All values below are estimates from a machine-learned model of what the named method would give, not calculations or measurements. Some random noise has been added.

The binding energy (positive if they attract) (between neutral defects) that estimated hybrid DFT (HSE06) assigns to a pair made of a substitutional La impurity at the Al site and an interstitial Li atom (La_Al–Liᵢ) in theta-Al₂O₃ is 0.3 eV.
System: the Co (0001)/B-type pentoxide-type Ta2O5 (100) stack with boron at 0.13 monolayer coverage between the layers (remark: this method failed a lab check: a work of adhesion's change between two substrates); functional: estimated r²SCAN+rVV10; work of adhesion (energy per area to part the interface into relaxed surfaces, leaving the impurity where the energy is lower): 1.1 J/m^2.
The separation energy per unit area (after relaxation, impurity kept on the side that minimizes the energy) obtained with estimated r²SCAN+rVV10 for an overlayer of Ca (111) on Ti-ended 211 MAX-type Ti2AlC (0001) with oxygen at a coverage of 0.57 ML at the buried interface (remark: this method has passed no lab check, and failed one on pairs that react) is 2.10 J/m^2.
With the estimated DFT (r2SCAN) functional, the interfacial segregation energy (energy at the preferred interface site, taking the semiconductor interior as zero) for nitrogen at a site normally held by Si at the plane of contact between a-Y2O3 and SiGe (100) (remark: an idealized interface; a learned potential made the glass) works out to -2.3 eV.
